I4₁/amd In₂S₃(001)/Fm-3m SnTe(110) was studied in ML-r2SCAN+rVV10 with HSE06 band edges, where its valence band offset (film relative to the substrate) equals -2.1 eV.
Within ML-r2SCAN on a learned potential's paths, B migration by the vacancy mechanism in V2Ru5GaB2 (P-31m) (path: the easiest) is found to have a barrier height for migration of 2.9 eV.
Within ML-r2SCAN+rVV10, amorphous Ti₀.₅₈Al₀.₄₂Ox (remark: a learned potential made the glass) is found to have an E_form of -3.3 eV/atom.
Within ML-r2SCAN with HSE06 band edges, substitutional lithium on the zinc site in zinc selenide (F-43m) (remark: further charges may be stable) is found to have a (0/-1) acceptor level above the valence band of 0.1 eV.